- I4/mcm KN₃(001) covered by Fd3̄m Si(111): ML-r2SCAN+rVV10 (remark: this method failed a lab check) work of separation 1.2 J/m²